Learned estimates of DFT results.

* Ti₂Ir₂SnGe in Pm, substitutional As impurity at the Ge site: ML-HSE (remark: further charges may be stable) transition level above valence band (+1/0) 1.43 eV
* boron nitride (BN) in P6₃/mmc, substitutional Si impurity at the B site: ML-r²SCAN (remark: further charges may be stable) transition level above valence band (+1/0) 2.73 eV
* BaGa(BO₃)F₂ in P6₃/m, substitutional H impurity at the O site: ML-HSE (remark: further charges may be stable) transition level above valence band (+1/0) 5.19 eV
* In₄SiSb₂Se₄S₇ in P2₁2₁2, S-site vacancy: ML-HSE (remark: further charges may be stable) transition level above valence band (+1/0) 1.12 eV
* IrSbSe in P2₁3, substitutional As impurity at the Se site: ML-HSE (remark: further charges may be stable) transition level above valence band (+1/0) 0.15 eV
* strontium trisulfide (SrS₃) in P4̄2₁m, substitutional I impurity at the S site: ML-HSE (remark: further charges may be stable) transition level above valence band (+1/0) 1.07 eV
* Ca₃In₂Si₃O₁₂ in Ia3̄d, substitutional Sn impurity at the In site: ML-r2SCAN with HSE06 band edges (remark: further charges may be stable) transition level above valence band (+1/0) 4.75 eV
* CuP₁₀ in P1̄, substitutional Au impurity at the P site: ML-r2SCAN+rVV10 with HSE06 band edges (remark: further charges may be stable) transition level above valence band (+1/0) 0.25 eV
* GeSiSe₄ in Pc, substitutional Sb impurity at the Ge site: ML-DD-RSH-CAM (remark: further charges may be stable) transition level above valence band (+1/0) 1.61 eV
* Mg₂ZnTe₃ in Cc, Mg self-interstitial: ML-r2SCAN+rVV10 with HSE06 band edges (remark: further charges may be stable) transition level above valence band (+1/0) 2.32 eV
* B4C in R-3m, F on C's site: ML-r2SCAN with HSE06 band edges (remark: further charges may be stable) transition level above valence band (+1/0) 1.61 eV
* cuprite (copper(I) oxide), substitutional N impurity at the O site: ML-DD-RSH-CAM (remark: further charges may be stable) transition level above valence band (+1/0) 0.37 eV
* V2W2O11 in C2/m, O vacancy: ML-r2SCAN with HSE06 band edges (remark: further charges may be stable) transition level above valence band (+1/0) 2.57 eV
* GaOF in P2₁/c, F-site vacancy: ML-DD-RSH-CAM (remark: further charges may be stable) transition level above valence band (+1/0) 6.10 eV
* Ta₄Co₅As₅ in I4̄, substitutional O impurity at the As site: ML-r2SCAN with HSE06 band edges (remark: further charges may be stable) transition level above valence band (+1/0) 0.71 eV
* SrHfN₂ in R3̄m, substitutional Si impurity at the N site: ML-r2SCAN with HSE06 band edges (remark: further charges may be stable) transition level above valence band (+1/0) 0.84 eV
* BeHgGe₂P₄ in I4̄, P-site vacancy: ML-DD-RSH-CAM (remark: further charges may be stable) transition level above valence band (+1/0) 0.36 eV
* CsKO in I4/mmm, Cs self-interstitial: ML-HSE (remark: further charges may be stable) transition level above valence band (+1/0) 2.78 eV
* Bi₂Te₂₁As₁₄S₃ in P1, substitutional Cr impurity at the Te site: ML-HSE (remark: further charges may be stable) transition level above valence band (+1/0) 0.11 eV
* Sr3(BO3)P in P63/mmc, Se on P's site: ML-r2SCAN with HSE06 band edges (remark: further charges may be stable) transition level above valence band (+1/0) 2.77 eV
* Ca₂PdO₄ in Pbam, substitutional F impurity at the O site: ML-HSE (remark: further charges may be stable) transition level above valence band (+1/0) 1.25 eV
* Y₂AlN₃ in C2/c, N self-interstitial: ML-DD-RSH-CAM (remark: further charges may be stable) transition level above valence band (+1/0) 1.21 eV
* RbScO₂ in Pna2₁, substitutional La impurity at the Rb site: ML-HSE (remark: further charges may be stable) transition level above valence band (+1/0) 4.93 eV
* RhGeTe₃ in R3̄, H at an interstitial site: ML-DD-RSH-CAM (remark: further charges may be stable) transition level above valence band (+1/0) 0.33 eV
* gallium(III) oxide (Ga₂O₃) in C2/m, substitutional Cr impurity at the Ga site: ML-DD-RSH-CAM (remark: further charges may be stable) transition level above valence band (+1/0) 1.77 eV
* magnesium molybdate (MgMoO₄) in P2/c, substitutional F impurity at the O site: ML-r2SCAN with HSE06 band edges (remark: further charges may be stable) transition level above valence band (+1/0) 3.10 eV
* BaSr2F6 in I4/mmm, S on F's site: ML-HSE (remark: further charges may be stable) transition level above valence band (+1/0) 3.65 eV
* AgK₂SbS₄ in Pmn2₁, S self-interstitial: ML-r2SCAN with HSE06 band edges (remark: further charges may be stable) transition level above valence band (+1/0) 0.45 eV
* Sr₃Ti₂O₇ in I4/mmm, substitutional Cl impurity at the O site: ML-HSE (remark: further charges may be stable) transition level above valence band (+1/0) 3.49 eV
* PdO2 in Pnnm, N on O's site: ML-HSE (remark: further charges may be stable) transition level above valence band (+1/0) 0.45 eV
* K₁₄Sc₇Cu₇B₂AsP₁₅ in P1̄, P on the K site: ML-r2SCAN with HSE06 band edges (remark: further charges may be stable) transition level above valence band (+1/0) 0.36 eV